Machine-learning estimates, not calculations

monoclinic HfO2, B on Hf's site next to La on Hf's site by ML-estimated HSE06 => stabilization energy of the pair in B_Hf(0) + La_Hf(0) → B_Hf–La_Hf(0) 1.98 eV
anatase TiO2, indium substituting for titanium paired with lanthanum replacing a titanium atom by ML-HSE06 => binding energy (positive if they attract) (In_Ti(-1) + La_Ti(+1) → In_Ti–La_Ti(0)) 0.39 eV
HfZrO4 (Pc), extra, interstitial F atom beside La in place of one Hf atom, an ordered alloy by ML-estimated HSE06 => complex binding energy with E_F at the conduction band's bottom 0.45 eV
β-Ga2O3 (C2/m), nearest-neighbor pair of a Li interstitial and a K atom at an interstitial site by surrogate HSE06 => defect-pair binding energy for K_i(+1) + Li_i(+1) → K_i–Li_i(+2) -0.19 eV
α-quartz SiO2, extra Si atom between lattice sites paired with a single Zr atom replacing Si at nearest-neighbour distance by estimated HSE06 => binding energy of the +2 complex 0.54 eV
cubic Y2O3, Cu interstitial paired with an O_i interstitial by ML-predicted HSE06 => binding energy (positive if they attract) (Cu_i(-1) + O_i(-2) → Cu_i–O_i(-3)) -0.22 eV
In0.5Ga0.5As, with In and Ga in alternate (001) planes (the real alloy is mostly random), first-neighbour pair formed by one Be atom in place of a host In atom and interstitial F by surrogate HSE06 => binding energy with pair and constituents neutral 0.92 eV
La2O3 (P-3m1), Se on interstitial sites in the +2 charge state, hexagonal by ML-HSE06 => migration barrier 1.27 eV